Surrogate-model predictions

According to estimated HSE06, Ta on interstitial sites [+2] in ZnTe (zinc-blende) has a long-range migration barrier of 1.6 eV.

According to surrogate HSE06, Fe in place of one Hf atom next to a V_Hf vacancy in baddeleyite-type HfO2 (remark: shallow levels aren't counted) has a 0/-1 level relative to the VBM of 1.16 eV.

At the ML-HSE06 level, the F_i defect adjacent to the S-on-O substitution in bixbyite In2O3 (remark: shallow levels aren't counted) shows a transition level for +3/+1 relative to the VBM of 1.04 eV.

At the ML-HSE06 level, Ga on C's site next to Te on Si's site in 4H-SiC (remark: shallow levels aren't counted) shows a +2/+1 level below the conduction band minimum of 2.83 eV.

According to ML-estimated HSE06, P replacing a Ga atom next to Y substituting for Ga in wurtzite GaN has a pair binding energy at total charge +2 of 0.29 eV.

At the surrogate HSE06 level, Sn at a site normally held by Zr in the first coordination shell of Be occupying one Zr site in baddeleyite (ZrO2) (remark: shallow levels aren't counted) shows a distance of the +2/+1 level below the conduction band of 4.84 eV.

At the ML-estimated HSE06 level, a nearest-neighbor pair of N on the O site and a Cd_Al substitution in α-Al2O3 [R-3c] shows an energy gain upon Cd_Al(0) + N_O(+3) → Cd_Al–N_O(+3) of 2.06 eV.

At the estimated r2SCAN level, the +1 state of Br atom at an interstitial site in ZnSe (zinc-blende) shows a migration barrier of 0.63 eV.

According to ML-predicted r2SCAN, the Cl interstitial in the +1 charge state in MoS2 [P63/mmc] (bulk 2H) has a migration barrier of 1.21 eV.

According to ML-HSE06, the nearest-neighbour pair of one Fe atom in an interstitial position and the As_Si substitutional defect in quartz (SiO2) [P3221] (remark: shallow levels aren't counted) has a +1/0 charge-state transition energy above the VBM of 3.74 eV.

According to ML-predicted r2SCAN, I hopping via vacancies in GaAs [F-43m] (zinc-blende, on As's site, paired with a vacancy of As, charge +3) has a long-range migration barrier of 2.64 eV.

At the estimated HSE06 level, the Al_Ge-Mn_Ge pair in diamond-cubic Ge [Fd-3m] shows a binding energy of the -1 complex of 0.16 eV.

According to ML-predicted HSE06, one Se atom in place of a host O atom in the first coordination shell of a single Be interstitial in rutile SnO2 [P42/mnm] (remark: shallow levels aren't counted) has a +6/+4 charge-state transition energy above the VBM of 0.01 eV.

According to ML-HSE06, a complex of substitutional Be on the B sublattice and Ni substituting for B in h-BN [P63/mmc] has a neutral complex dissociation energy of 1.35 eV.

According to ML-estimated HSE06, a nearest-neighbor pair of N replacing an O atom and a B atom occupying a Zn site in zincite (ZnO) has a binding energy in the neutral charge state of 2.23 eV.

According to ML-predicted HSE06, substitutional In on the Al site directly beside C substituting for N in wurtzite AlN has a binding energy (positive if they attract) (C_N(+4) + In_Al(0) → C_N–In_Al(+4)) of 0.81 eV.

At the ML-predicted HSE06 level, the 1NN complex of N at a site normally held by O with a single Cu interstitial in cubic Y2O3 [Ia-3] (remark: shallow levels aren't counted) shows a location of ε(+5/+4) above the valence band edge of 0.71 eV.

At the ML-predicted HSE06 level, a nearest-neighbor pair of Y replacing a Ca atom and S at a F site in CaF2 [Fm-3m] (remark: shallow levels aren't counted) shows an energy of the +4/+2 transition above the valence band top of 1.97 eV.

At the ML-estimated HSE06 level, the nearest-neighbour pair of the Be interstitial and the Fe-on-Hf substitution in HfZrO4 [Pc] (an ordered alloy) shows a binding energy of the pair in charge state -4 of 0.51 eV.

According to ML-r2SCAN, substitutional S on the Te sublattice diffusing with a Te vacancy [0] in CdTe (zinc-blende) has a migration barrier of 1.59 eV.

According to ML-estimated r2SCAN, Sb migration by the vacancy mechanism in Ni [Fm-3m] (fcc, on Ni's site, paired with a vacancy of Ni) has a migration energy of 1.32 eV.

According to ML-predicted HSE06, the nearest-neighbour pair of W on the Ce sublattice and W on the Ce sublattice in ceria (CeO2) (remark: shallow levels aren't counted) has a transition level below conduction band (-1/-2) of 0.23 eV.

At the surrogate HSE06 level, O on the Si sublattice and one Sb atom in place of a host Si atom on neighbouring sites in diamond cubic Si (remark: shallow levels aren't counted) shows a +1/0 level, VBM-referenced of 0.77 eV.

At the ML-HSE06 level, Se at a site normally held by O in the first coordination shell of a single K interstitial in rock-salt MgO (remark: shallow levels aren't counted) shows a depth of the +2/+1 level below the CBM of 5.8 eV.

At the ML-estimated HSE06 level, Sn at a site normally held by Si and Sn occupying one Si site on neighbouring sites in β-Si3N4 [P63/m] shows a binding energy (positive if they attract) (Sn_Si(0) + Sn_Si(0) → Sn_Si–Sn_Si(0)) of -0.18 eV.

According to ML-predicted HSE06, an In_Ga substitution next to tantalum replacing a gallium atom in β-Ga2O3 has a complex binding energy with E_F at the conduction band's bottom of 0.07 eV.

According to ML-predicted HSE06, Al on the In site next to the In vacancy in InGaZnO4 [P2/m] (an ordered alloy) has a binding energy (positive if they attract) (Al_In(0) + v_In(-2) → Al_In–v_In(-2)) of 0.35 eV.

At the ML-estimated HSE06 level, a complex of a C_Sb substitution and F in place of one Sb atom in zinc-blende GaSb shows a binding energy (positive if they attract) (C_Sb(-1) + F_Sb(0) → C_Sb–F_Sb(-1)) of 0.22 eV.